ML estimates for real and hypothetical materials.

When Co2 Ru1 Se4 [C2/m, monoclinic] is calculated with ML-r2SCAN meta-GGA, the magnetisation μ0M is 0.007 T. We ran ML-r2SCAN+U on Ca6 Ni5 O15 [P2₁, monoclinic] and found that its magnetisation μ0M is 0.014 T.